A fitted model's guesses for possibly hypothetical materials:

When Fr$_{3}$K$_{6}$Zn$_{2}$Cu$_{9}$P$_{4}$ (P1, triclinic) (at T = 300 K) is calculated with ML-r2SCAN+rVV10, the median mean free path Λ of thermal energy carriers is 11.3 nm. When Cs$_{2}$HgGeTeS$_{3}$ (Cm, monoclinic) (at T = 300 K) is calculated with ML-DFT (r2SCAN), the median mean free path Λ of thermal energy carriers is 10.5 nm. We ran ML-DFT (r2SCAN) on K$_{4}$Cr$_{3}$Si$_{3}$O$_{12}$ (P$\bar{4}$3n, cubic) (at T = 300 K) and found that its median mean free path Λ of thermal energy carriers is 29.6 nm. When NdCdPO (P4/nmm, tetragonal) (at T = 300 K) is calculated with ML-DFT (r2SCAN), the median mean free path Λ of thermal energy carriers is 19.2 nm. We ran ML-r2SCAN+U on Fe$_{3}$B$_{7}$O$_{13}$Br (R3c, rhombohedral) (at T = 300 K) and found that its median mean free path Λ of thermal energy carriers is 101 nm. We ran ML-DFT (r2SCAN) on Cs$_{2}$Tl$_{2}$RuO$_{4}$ (P3, trigonal) (at T = 300 K) and found that its median mean free path Λ of thermal energy carriers is 11.7 nm. When Ba$_{6}$Te$_{2}$Se$_{3}$S (C2/m, monoclinic) (at T = 300 K) is calculated with ML-r2SCAN+rVV10, the median mean free path Λ of thermal energy carriers is 32.7 nm. When Ca$_{3}$Sc$_{2}$(SeO$_{3}$)$_{6}$ (R$\bar{3}$c, rhombohedral) (at T = 300 K) is calculated with ML-DFT (r2SCAN), the median mean free path Λ of thermal energy carriers is 23.6 nm. We ran ML-DFT (r2SCAN) on AlNbO$_{4}$ (C2/m, monoclinic) (at T = 300 K) and found that its median mean free path Λ of thermal energy carriers is 75 nm. When Ba$_{2}$ZnSi$_{2}$O$_{7}$ (P2$_{1}$/c, monoclinic) (at T = 300 K) is calculated with ML-r2SCAN+U, the median mean free path Λ of thermal energy carriers is 42 nm. We ran ML-DFT (r2SCAN) on La2CdPtO6 (P21/c) (at 300 K) and found that its median mean free path Λ of thermal energy carriers is 32.2 nm. When Zn$_{4}$In$_{3}$Bi$_{3}$Te$_{2}$S$_{11}$ (R3m, rhombohedral) (at T = 300 K) is calculated with ML-r2SCAN+rVV10, the median mean free path Λ of thermal energy carriers is 25.2 nm.